# ML estimates for materials that may not exist (not first-principles results)

| Formula | Functional | Remark | Young's modulus [GPa] |
|---|---|---|---|
| amorphous Hf90B10 oxide | ML-r2SCAN+rVV10 | a learned potential made the glass | 145 |
| a-Te-As-Se (34 at.% As and 26 at.% Se, balance Te) | ML-r2SCAN+rVV10 | a learned potential made the glass | 17.3 |
| amorphous Ti-doped ZrO2 (24 cation % Ti) | ML-r2SCAN+rVV10 | a learned potential made the glass | 138 |
| a-Ta-Al-O (cation ratio Ta:Al = 79:21) | ML-r2SCAN+rVV10 | a learned potential made the glass | 93 |
| amorphous tellurium zirconium zinc hafnium oxide (Te0.47Zr0.26Zn0.21Hf0.06O1.79) | ML-r2SCAN+rVV10 | a learned potential made the glass | 66 |
| a-Se-Sb-Te (37 at.% Sb and 16 at.% Te, balance Se) | ML-r2SCAN+rVV10 | a learned potential made the glass | 19.8 |
| amorphous yttrium silicon oxide (Y0.52Si0.48O1.74) | ML-r2SCAN+rVV10 | a learned potential made the glass | 95 |
| amorphous Zr70Nb17La13 oxide | ML-r2SCAN+rVV10 | a learned potential made the glass | 120 |